Crystal	Space group	Case	Theory	IP [eV]
In$_2$WO$_6$	P2$_1$2$_1$2$_1$	(011)-oriented surface, from the bulk band edges	ML-HSE	8.42
Ca$_2$Cd$_3$TeS$_4$	I$\bar{4}$m2	(1110)-oriented surface, from the bulk band edges	ML-r2SCAN+rVV10	5.08